# Approximate values from a learned model for known or invented materials

Task: estimate the ML-r²SCAN with HSE06's shift result for non-crystalline Sn0.6Si0.34W0.06O2.06 (remark: a learned potential made the glass; this method failed a lab check).
Answer: estimated E_g (Tauc) 3.38 eV